Calculated results with some random noise added

When the first-neighbour pair formed by Hf substituting for Al and an empty O lattice site in alpha-Al2O3 (space group R-3c) is calculated with approximate HSE06, the +1/0 charge-state transition energy above the VBM is 5.49 eV.